Output of a DFT surrogate for possibly hypothetical materials (not calculations):

With ML-r²SCAN+rVV10, we obtain for a P6_322 Ni3N(0001)/Fm-3m Al(100) junction (remark: this method failed a lab check) a work per unit area to separate the interface into two free surfaces of 4.57 J/m2.
Calculations on a Fm-3m Al(110)/Fm-3m Au(110) junction with ML-r²SCAN+rVV10 (remark: this method failed a lab check) yield a work per unit area to separate the interface into two free surfaces of 2.90 J/m2.
Calculations on Pm-3m KTaO3(100) on P-3m1 SnS2(0001) with ML-r²SCAN+rVV10 (remark: this method failed a lab check) yield a work per unit area to separate the interface into two free surfaces of 0.26 J/m2.
Calculations on a P4/mmm TaRu(101)/Fm-3m CaF2(111) junction with ML-r²SCAN+rVV10 (remark: this method failed a lab check) yield a work per unit area to separate the interface into two free surfaces of 0.89 J/m2.
With ML-r²SCAN+rVV10, we obtain for a R-3m SrSn2As2(0001)/I4/mmm Li2CN2(100) junction (remark: this method failed a lab check) a work per unit area to separate the interface into two free surfaces of 0.27 J/m2.
Calculations on an I4/m Ti5Se4(100)/R-3m Ba3P2O8(0001) junction with ML-r²SCAN+rVV10 (remark: this method failed a lab check) yield a work per unit area to separate the interface into two free surfaces of 0.23 J/m2.
With ML-r²SCAN+rVV10, we obtain for a P4_2/mnm ZnF2(100)/Fm-3m GeTe(100) junction (remark: this method failed a lab check) a work per unit area to separate the interface into two free surfaces of 0.33 J/m2.
Calculations on a R3m NiS(02-21)/Pmc2_1 ScAlN2(010) [wurtzite (10-10)] junction, coincidence cell 2 with ML-r²SCAN+rVV10 (remark: this method failed a lab check) yield a work per unit area to separate the interface into two free surfaces of 1.84 J/m2.
With ML-r²SCAN+rVV10, we obtain for a R-3m PdCoO2(01-12)/Pmc2_1 AlGaN2(100) [wurtzite (11-20)] junction (remark: this method failed a lab check) a work per unit area to separate the interface into two free surfaces of 2.02 J/m2.
With ML-r²SCAN+rVV10, we obtain for a Cmc2_1 Mg2PN3(100)/C2/c SnNb2O6(100) junction (remark: this method failed a lab check) a work per unit area to separate the interface into two free surfaces of 1.00 J/m2.
With ML-r²SCAN+rVV10, we obtain for a Pmmn Cu3Ge(100)/Fd-3m Si(110) junction (remark: this method failed a lab check) a work per unit area to separate the interface into two free surfaces of 2.27 J/m2.
With ML-r²SCAN+rVV10, we obtain for a Fm-3m Rb2PbCl6(111)/Fm-3m CaTe(100) junction (remark: this method failed a lab check) a work per unit area to separate the interface into two free surfaces of 0.61 J/m2.
Calculations on a Pn-3m Cu2O(110)/P4mm PbTiO3(100) junction with ML-r²SCAN+rVV10 (remark: this method failed a lab check) yield a work per unit area to separate the interface into two free surfaces of 1.59 J/m2.
With ML-r²SCAN+rVV10, we obtain for a Fm-3m Ag(100)/F-43m BN(110) junction (remark: this method failed a lab check) a work per unit area to separate the interface into two free surfaces of 0.66 J/m2.
With ML-r²SCAN+rVV10, we obtain for a Fm-3m BaF2(111)/Fm-3m HfO2(111) junction (remark: this method failed a lab check) a work per unit area to separate the interface into two free surfaces of 0.85 J/m2.
With ML-r²SCAN+rVV10, we obtain for a P4_2/mnm GeO2(100)/Fm-3m Co2MnSi(110) junction (remark: this method failed a lab check) a work per unit area to separate the interface into two free surfaces of 1.80 J/m2.
With ML-r²SCAN+rVV10, we obtain for a F-43m ZnS(110)/Pm-3m SrTiO3(100) junction (remark: this method failed a lab check) a work per unit area to separate the interface into two free surfaces of 0.64 J/m2.
Calculations on a Pm-3m TmIn3(100)/Im-3m W(100) junction, coincidence cell 2 with ML-r²SCAN+rVV10 (remark: this method failed a lab check) yield a work per unit area to separate the interface into two free surfaces of 3.62 J/m2.
Calculations on a R-3m CdCN2(01-12)/Pnma PtSi(011) junction with ML-r²SCAN+rVV10 (remark: this method failed a lab check) yield a work per unit area to separate the interface into two free surfaces of 1.35 J/m2.
Calculations on a P6_3/mmc Ti(0001)/Pnma Ca3SiO(100) junction with ML-r²SCAN+rVV10 (remark: this method failed a lab check) yield a work per unit area to separate the interface into two free surfaces of 1.52 J/m2.
Calculations on a P6/mmm Li3N(10-10)/R-3m RbLaS2(0001) junction with ML-r²SCAN+rVV10 (remark: this method failed a lab check) yield a work per unit area to separate the interface into two free surfaces of 0.33 J/m2.
Calculations on a R-3m Bi2Te2S(0001)/I-42d CuInSe2(110) junction with ML-r²SCAN+rVV10 (remark: this method failed a lab check) yield a work per unit area to separate the interface into two free surfaces of 0.25 J/m2.
Calculations on a P6_3/mmc GaS(0001)/Pna2_1 MgGeN2(100) junction, coincidence cell 2 with ML-r²SCAN+rVV10 (remark: this method failed a lab check) yield a work per unit area to separate the interface into two free surfaces of 0.34 J/m2.
Calculations on a P4/nmm ZrSiS(001)/I4/mmm NbPd3(001) junction, coincidence cell 2 with ML-r²SCAN+rVV10 (remark: this method failed a lab check) yield a work per unit area to separate the interface into two free surfaces of 2.31 J/m2.
Calculations on a F-43m BAs(110)/P6_3mc BeO(10-10) junction with ML-r²SCAN+rVV10 (remark: this method failed a lab check) yield a work per unit area to separate the interface into two free surfaces of 0.43 J/m2.
With ML-r²SCAN+rVV10, we obtain for an I4/mcm Mo5Si3(101)/I4/mmm NbGa3(001) junction (remark: this method failed a lab check) a work per unit area to separate the interface into two free surfaces of 3.80 J/m2.
With ML-r²SCAN+rVV10, we obtain for Pm-3m PbTiO3(110) on F-43m InSb(100) (remark: this method failed a lab check) a work per unit area to separate the interface into two free surfaces of 0.66 J/m2.
With ML-r²SCAN+rVV10, we obtain for a Fm-3m SrO(100)/Im-3m V(100) junction (remark: this method failed a lab check) a work per unit area to separate the interface into two free surfaces of 1.50 J/m2.
Calculations on an I-43m Pd16S7(110)/Pm-3n Nb3Sn(110) junction, coincidence cell 3 with ML-r²SCAN+rVV10 (remark: this method failed a lab check) yield a work per unit area to separate the interface into two free surfaces of 4.89 J/m2.
Calculations on a R32 Ni3Se2(10-11)/Fm-3m Mg2Si(111) junction with ML-r²SCAN+rVV10 (remark: this method failed a lab check) yield a work per unit area to separate the interface into two free surfaces of 1.09 J/m2.
With ML-r²SCAN+rVV10, we obtain for a Pnma SrHfO3(001)/Cc Ga2Se3(010) junction (remark: this method failed a lab check) a work per unit area to separate the interface into two free surfaces of 1.14 J/m2.
Calculations on a P6/mmm YCu5(11-21)/P-6m2 ZrTe(11-20) junction with ML-r²SCAN+rVV10 (remark: this method failed a lab check) yield a work per unit area to separate the interface into two free surfaces of 2.17 J/m2.